# Values estimated by a neural network for possibly hypothetical materials

## IrV₄O₁₂ in C2/c, No. 15
ML-r2SCAN+U results
splitting between the top valence band and the next same-spin band: 0.051 eV

## Rb₃Ni₄P₁₂O₃₆ in Cm, No. 8
ML-r2SCAN+U results
splitting between the top valence band and the next same-spin band: 0.046 eV

## KTlFe2Br8 in P-4b2
ML-r2SCAN+rVV10 results
splitting between the top valence band and the next same-spin band: 0.003 eV

## NiFe₃O₅F in P2₁, No. 4
ML-r2SCAN+U results
splitting between the top valence band and the next same-spin band: 0.023 eV

## Cs₇Fe₅S₁₀ in P2₁/c, No. 14
ML-r2SCAN+rVV10 results
splitting between the top valence band and the next same-spin band: 0.000 eV

## Mg₂VF₆ in P4₂/mnm, No. 136
ML-r2SCAN+U results
splitting between the top valence band and the next same-spin band: 0.000 eV

## Ti₃In₃CoAu₃O₂₀ in P-1, No. 2
ML-r2SCAN+U results
splitting between the top valence band and the next same-spin band: 0.062 eV

## Sr2ZnNiO5 in P-62m
ML-r2SCAN+U results
splitting between the top valence band and the next same-spin band: 0.008 eV

## CrTiHfO₆ in P4₂nm, No. 102
ML-r2SCAN+U results
splitting between the top valence band and the next same-spin band: 0.004 eV

## Y3AlCrS7 in P1
ML-DFT (r2SCAN) results
splitting between the top valence band and the next same-spin band: 0.712 eV

## CsV₃O₈ (cesium trivanadate) in Pnma, No. 62
ML-r2SCAN+U results
splitting between the top valence band and the next same-spin band: 0.002 eV

## CsRbMnTeS2 in C2/m
ML-r2SCAN+rVV10 results
splitting between the top valence band and the next same-spin band: 0.128 eV

## C20H28MnK2O26 in C2/m
ML-r2SCAN+U+rVV10 results
splitting between the top valence band and the next same-spin band: 0.225 eV

## RaGeOsO₆ in P312, No. 149
ML-r2SCAN+U results
splitting between the top valence band and the next same-spin band: 0.450 eV

## C4H6Cl2P2FV in P-1
ML-r2SCAN+rVV10 results
splitting between the top valence band and the next same-spin band: 0.015 eV

## CoAs₃O₈ in P6₃mc, No. 186
ML-r2SCAN+U results
splitting between the top valence band and the next same-spin band: 0.001 eV

## ErCu(TeO₃)₂Cl in P2₁/c, No. 14
ML-DFT (r2SCAN) results
splitting between the top valence band and the next same-spin band: 0.001 eV

## PbCuV2O7 in Pnma
ML-DFT (r2SCAN) results
splitting between the top valence band and the next same-spin band: 0.000 eV

## AgFeV(P₂O₇)₂ in R3, No. 146
ML-r2SCAN+U results
splitting between the top valence band and the next same-spin band: 0.005 eV

## Mn₃Sr₂F₈ in C2/m, No. 12
ML-r2SCAN+U+rVV10 results
splitting between the top valence band and the next same-spin band: 0.049 eV

## Mg₂ThMoO₆ in I4/m, No. 87
ML-r2SCAN+U results
splitting between the top valence band and the next same-spin band: 0.041 eV

## BaCaCrNbO₆ in Pc, No. 7
ML-r2SCAN+U results
splitting between the top valence band and the next same-spin band: 0.005 eV

## FeMn₅(PO₄)₄ in P2₁, No. 4
ML-r2SCAN+U results
splitting between the top valence band and the next same-spin band: 0.030 eV

## Ce₂NpO₆ in P-3m1, No. 164
ML-DFT (r2SCAN) results
splitting between the top valence band and the next same-spin band: 0.065 eV